Estimated by a model fitted to DFT

When a film of Ta$_2$Ni(110) on PtSe$_2$(0001) is calculated with ML-estimated r²SCAN+rVV10, the separation work is 2.54 J m-2.
When a film of Na$_2$Se(111) on SnF$_3$(111) is calculated with ML-estimated r²SCAN+rVV10, the separation work is 0.7 J m-2.
We ran ML-estimated r²SCAN+rVV10 on a film of hexagonal Co(0001) on monoclinic MoO$_2$(100) and found that its separation work is 2.1 J m-2.
When a film of BaS$_3$(100) on InP(110) is calculated with ML-estimated r²SCAN+rVV10, the separation work is 0.64 J m-2.
We ran ML-estimated r²SCAN+rVV10 on a film of TiSi$_2$(001) [Cmcm] on Y$_5$Ge$_3$(10$\bar{1}$0) and found that its separation work is 2.33 J m-2.
We ran ML-estimated r²SCAN+rVV10 on Im-3m Fe(100) on P63/mmc LaSeF(10-10) (remark: this method failed a lab check: work of separation) and found that its separation work is 0.44 J m-2.
When a film of Bi$_2$SiO$_5$(110) on SrWO$_4$(001) is calculated with ML-estimated r²SCAN+rVV10, the separation work is 0.53 J m-2.
When Pm-3n W(110) on Pnma Co2Si(100) is calculated with ML-estimated r²SCAN+rVV10, the separation work is 5.82 J m-2.